The numbers that follow are not calculations or measurements: all are machine-learned estimates of what the specified method would give. Some random noise has been added.

As for the Ag(111)/MgAl2O4(001) (spinel structure) boundary decorated with Cr at an areal density of 10.7 nm^-2 (remark: this method failed a lab check: a work of adhesion's change between two substrates), the work of separation (relaxed separated slabs minus the joined interface, per unit area, with the impurity on its preferred side) with estimated r2SCAN+rVV10 comes out at 1.4 J/m2.
In estimated r2SCAN+rVV10, the relaxed separation work associated with the Cr(110)/Ta2O5(111) (B-type pentoxide structure) junction incorporating 5.0 atoms of F per square nanometre (remark: this method failed a lab check: a work of adhesion's change between two substrates) is 1.00 J/m².
Estimated r2SCAN puts the relaxed interfacial work of separation for Al(111) deposited over F at 0.42 monolayer coverage on N-ended Ti3AlN(001) (antiperovskite structure) (remark: not checked against measurements) at 0.61 J/m2.
The entry for ZrO2(210) (polar orthorhombic hafnia structure) coated with In(101), with a sheet density of 2.6e14 S atoms per cm² at the boundary (remark: not checked against measurements) records the estimated r2SCAN relaxed separation energy per unit area as about 0.72 J/m².
The table lists the estimated r2SCAN work of adhesion (energy per area to part the interface into relaxed surfaces, leaving the impurity where the energy is lower) for a layer of In(101) on a substrate of ScB2(10-11) (aluminium diboride structure) with 1.22 ML of O sandwiched between them (remark: not checked against measurements) as 0.4 J/m2.
For the Ta(110)-on-Ti-ended 211 MAX-type Ti2AlN(0001) interface carrying N at an areal density of 5.2 nm^-2 (remark: not checked against measurements), the relaxed work of adhesion at the estimated r2SCAN level of theory is 5.03 J/m².
The relaxed work of adhesion for the interface between Cu(111) and Sc-ended ScB2(0001) (aluminium diboride structure) containing C at a coverage of 3/4 ML (remark: not checked against measurements), according to estimated r2SCAN, is 2.2 J/m2.
Entry for Bi(0001) on Ga2O3(100) (β-gallia structure) with a sheet density of 1.0e15 P atoms per cm² between them (remark: this method failed a lab check: a work of adhesion's change between two substrates): estimated r2SCAN+rVV10 relaxed interfacial work of separation = about 0.4 J/m2.
The predicted work of separation (relaxed separated slabs minus the joined interface, per unit area, with the impurity on its preferred side) for Nb(110)/rock salt-type TiN(110) with Si at 0.91 monolayer coverage between film and substrate (remark: this method has passed no lab check, and failed one on pairs that react), using estimated r2SCAN+rVV10, is about 3.2 J/m2.
Within the estimated r2SCAN+rVV10 approximation, the work of separation after relaxation for rock salt-type TaN(001) covered first with 10.4 atoms/nm² of Cl and then with CuZn(110) (remark: this method has passed no lab check, and failed one on pairs that react) takes the value about 0.9 J/m².
Density functional theory with estimated r2SCAN puts the impurity-modified work of separation for the Ca(111)/B-ended W2B(001) (CuAl2 structure) junction incorporating 7.3e14 atoms/cm² of H (remark: not checked against measurements) at 1.7 J/m2.
The estimated r2SCAN prediction for the relaxed separation work (lower of the values for leaving the impurity on the film or on the substrate) of Ir(111) on ZnTiO3(0001) (ilmenite structure) with an amount of O equivalent to 0.62 ML where the two meet (remark: not checked against measurements) is 0.4 J/m2.
Evaluating the interfacial work of separation (both surfaces relaxed, impurity retained by the one that binds it more strongly) for an interface holding 3.6e14 B atoms per square centimetre between Au(111) and Ti-ended TiB2(0001) (aluminium diboride structure) (remark: not checked against measurements) with estimated r2SCAN gives about 4.2 J/m².
For reference, the estimated r2SCAN relaxed work of separation (cost per unit area of detaching the film, with the impurity on the more favourable face) for the W(110)/TiC(001) (rock salt structure) interface after the addition of 4.8 atoms of H per square nanometre (remark: not checked against measurements) is 2.8 J/m2.
The estimated r2SCAN functional places the relaxed work of adhesion for Rh(111) on Hf-ended orthorhombic perovskite-type SrHfO3(101) with B impurities at 3.8e14 cm⁻² trapped beneath the film (remark: not checked against measurements) at 1.8 J/m².
The value we adopt for the estimated r2SCAN+rVV10 interfacial work of separation (both surfaces relaxed, impurity retained by the one that binds it more strongly) of the Ag(111)/Ta2O5(100) (B-type pentoxide structure) interface after the addition of 12.2 atoms of Al per square nanometre (remark: this method failed a lab check: a work of adhesion's change between two substrates) is 1.0 J/m².
